Ir(111) on Ti2N(111) (anti-rutile structure) | ML-r²SCAN+rVV10 (remark: this method failed a lab check) | separation work 4.5 J/m2